| crystal | theory | remark | result |
|---|---|---|---|
| amorphous Nb0.67Ta0.15W0.07P0.11 | ML-DFT (r2SCAN) | a learned potential made the glass | formation energy -0.08 eV/atom |
| β-In0.25Ga1.75O3/β-Al0.25In0.25Ga1.5O3 on β-Al1.25In0.5Ga0.25O3(001) | an ML model of a dielectric-dependent hybrid + spin-orbit coupling | this method failed a lab check | electron barrier from the first layer into the second 0.17 eV |